All results below come from a machine-learned surrogate that estimates what the named method would give; none is a calculation or measurement. Some random noise has been added.

The predicted dopant segregation energy (positive if the dopant prefers the semiconductor interior to every interface site) for the a-Sc0.9Al0.1O1.5/silicon(100) heterointerface hosting a single Sb atom replacing Si (remark: an idealized interface; a learned potential made the glass), using estimated DFT-r2SCAN, is about -0.59 eV.
For a system consisting of gold(001) on B-terminated niobium diboride (0001) with 8.0e14 C atoms per square centimetre between them (remark: this method has passed no lab check, and failed one on pairs that react), the estimated r2SCAN+rVV10 impurity-modified work of separation is 0.6 J m-2.
Evaluating the relaxed film-substrate work of separation for the iron(110)/Sn-terminated zirconium tin carbide (0001) interface with 6.6e14 N atoms per square centimetre (remark: not checked against measurements) with estimated DFT-r2SCAN gives 1.3 J m-2.
Based on estimated DFT-r2SCAN, the relaxed work of adhesion for the iridium(111)/zinc aluminate (001) junction incorporating 12.3 atoms of S per square nanometre (remark: not checked against measurements) is estimated at 0.2 J m-2.
